Estimates for ideal, clean interfaces

At the ML-predicted r2SCAN+rVV10 level, Cr(110) on C-ended Ti3AlC(001) (antiperovskite structure) (remark: this method has passed no lab check, and failed one on pairs that react) shows a separation work of 3.64 J m⁻².

According to ML-predicted r2SCAN+rVV10, a P63/mmc AuSn(0001)/P6/mmm BaAg5(0001) stack has an ideal work of separation (W_sep) of 1.99 J m⁻².

According to ML-predicted r2SCAN+rVV10, a Pm-3m PrHg(111)/I4/mmm Ba2ZnN2(110) stack (remark: this method failed a lab check: work of separation) has an ideal work of separation (W_sep) of 1.42 J m⁻².

At the ML-predicted r2SCAN+rVV10 level, a P63/mmc titanium silicon carbide (0001)/Pnma Pt2Ge3(100) stack shows an ideal work of separation (W_sep) of 4.07 J m⁻².

At the ML-predicted r2SCAN+rVV10 level, a R-3 MgPSe3(0001)/C2/m aluminum niobate (001) stack shows an ideal work of separation (W_sep) of 0.24 J m⁻².

According to ML-predicted r2SCAN+rVV10, a P63/mmc cobalt(0001)/C2/m CuAl(10-1) stack has an ideal work of separation (W_sep) of 3.28 J m⁻².

According to ML-predicted r2SCAN+rVV10, an I4/mcm Ir3Si(110)/Fm-3m rhodium(111) stack has an ideal work of separation (W_sep) of 5.08 J m⁻².

According to ML-predicted r2SCAN+rVV10, a Fm-3m iridium(110)/P63/mmc PtSb(10-10) stack has an ideal work of separation (W_sep) of 2.97 J m⁻².

According to ML-predicted r2SCAN+rVV10, a P63/mmc AuSn(0001)/P63/mmc PtSb(10-10) stack has an ideal work of separation (W_sep) of 1.5 J m⁻².

According to ML-predicted r2SCAN+rVV10, a Cmcm CaAg(111)/Pm-3m LaPb3(110) stack has an ideal work of separation (W_sep) of 1.33 J m⁻².

According to ML-predicted r2SCAN+rVV10, a Pm-3m NbRh3(100)/Pnma IrGe(001) stack has an ideal work of separation (W_sep) of 4.01 J m⁻².

At the ML-predicted r2SCAN+rVV10 level, Fm-3m CdF2(110) on I-42d CuAlS2(110) shows an ideal work of separation (W_sep) of 1.54 J m⁻².

According to ML-predicted r2SCAN+rVV10, a Pa-3 SrN2O6(100)/Fm-3m magnesium selenide (100) stack has an ideal work of separation (W_sep) of 0.37 J m⁻².

According to ML-predicted r2SCAN+rVV10, a Pnma chrome carbide (101)/P63/mmc strontium(10-11) stack has an ideal work of separation (W_sep) of 2.5 J m⁻².

At the ML-predicted r2SCAN+rVV10 level, a Pm-3n niobium-tin(111)/Pmn21 silver thioarsenate (010) stack (remark: this method failed a lab check: work of separation) shows an ideal work of separation (W_sep) of 3.19 J m⁻².

According to ML-predicted r2SCAN+rVV10, a Fm-3m calcium oxide (100)/I41/a SrAu2O4(110) stack has an ideal work of separation (W_sep) of 1.32 J m⁻².